compound, space group, theory, formation energy [eV atom⁻¹]
Sc6AgW5, R-3m, ML-r²SCAN, 0.08
RuSrP2, P4/nmm, ML-r²SCAN, -0.87
NbTiS4, P-3m1, ML-r²SCAN+rVV10, -1.35
InNbMn2F10, P-42m, ML-r²SCAN, -2.93
ordered Cs4Ba0.75Sr0.25Sb0.25P0.75, P1, ML-r²SCAN, -0.36
Ir3Os3SrY2B6, F222, ML-r²SCAN, -0.63
BiSnAl4Te8, R3m, ML-r²SCAN+rVV10, -0.36
BiSn5Te4, Pca21, ML-r²SCAN+rVV10, -0.19
Gd2H2Br3Cl, P21, ML-r²SCAN+rVV10, -1.80
V3Ni6O11, P1, ML-r²SCAN+U, -1.70
Cu6SiAs2S3, C2/m, ML-r²SCAN, -0.16
In4PdCa, Pmma, ML-r²SCAN, -0.48